Estimates, from a fitted model

Columns: ML-estimated bulk modulus [gigapascals]; ML-estimated Debye temperature θ_D [K]; ML-estimated mean atomic volume [Å³ per atom]
BaSiAl2N2O3 117 540 13.0
NaBeN 73 660 11.5
GaCr2 156 530 12.8
CuBaSe2 44.4 210 26
Mg0.75Ba0.25O 115 540 12.7
Mo3Ti2N 253 460 13.8
K3P5O9 19.3 280 17.1